These calculated values have been blurred a little, so none is exact.

Approximate hybrid DFT (HSE06) | H at an interstitial site (H$_{i}$) in α-quartz germanium dioxide (P3$_{1}$21, no. 152) | metastable (+1/0) charge transition level below the CBM | 0.58 eV
Applied to Al on C's site next to interstitial C in C (Fd-3m) (remark: Al_C–C_i(+2) has rearranged away from the named sites), approximate hybrid DFT (HSE06) gives the metastable (+2/+1) charge transition level below the CBM as about 4.14 eV.
In approximate hybrid DFT (HSE06), the metastable (0/-1) charge transition level below the CBM associated with F on O's site next to a vacancy of Hf in HfSiO4 (I41/amd) is 6.4 eV.
For a system consisting of the C-Zr pair (CO–ZrHf) in hafnium oxide (Pca2$_{1}$, no. 29) (remark: the host may rearrange around C_O–Zr_Hf(+4); C_O–Zr_Hf(+4) may not be converged), the approximate hybrid DFT (HSE06) metastable (+5/+4) charge transition level below the CBM is about 4.3 eV.
With exchange and correlation described by approximate hybrid DFT (HSE06), the metastable (-1/-2) charge transition level below the CBM for the O-O pair (O$_{i}$–O$_{i}$) in cubic yttrium oxide is about 3.81 eV.
Within the approximate hybrid DFT (HSE06) approximation, the metastable (0/-1) charge transition level below the CBM for the C-Si pair (CO–SiHf) in ordered Hf$_{0.5}$Zr$_{0.5}$O$_{2}$ (Pc, no. 7, an ordered alloy) takes the value about 2.28 eV.
The metastable (+2/+1) charge transition level below the CBM for the N-N pair (NSe–NSe) in zinc blende ZnSe (remark: the host may rearrange around N_Se–N_Se(+2)), according to approximate hybrid DFT (HSE06), is about 0.85 eV.
The approximate hybrid DFT (HSE06) prediction for the metastable (+1/0) charge transition level below the CBM of the C-vacancy pair (CAs–VAs) in zinc blende gallium arsenide is about 1.00 eV.
